formula  symmetry  method  theoretical density [g/cm^3]
orthorhombic RuVO₄  Cmmm, No. 65  ML-r²SCAN  6.0